Rough figures, taken from calculations and perturbed at random.

For substitutional Sn on Si site 1 (3 Ge and 1 Si neighbors) in layer 3 of the a-Ti0.33(Si,Ge)0.67/Si0.5Ge0.5 interface (sample 4), the impurity segregation energy from the bulk at the approximate HSE06 with spin–orbit coupling level of theory is 0.20 eV.
The ΔE_c (top layer relative to the bottom layer) obtained with approximate r2SCAN+rVV10 with HSE06 band edges for the 2D heterostructure MoTe2/GeH is about -0.20 eV.
The approximate DFT (r2SCAN) interfacial segregation energy relative to bulk AlAs for Ge_Al or Ge_Ga at the AlAs/GaAs(001) interface (areal density 0.78 × 10¹⁴ cm⁻²) is about 0.0 eV.
In approximate DFT (r2SCAN), the 3D migration barrier associated with Br migration by the interstitial mechanism in GaP (F-43m, zinc-blende, charge -1) (remark: The lowest form's or the saddle's largest moves, in the smaller cell and then in HSE06, add up to over 0.8 Å, so HSE06's value is less sure) is 1.5 eV.
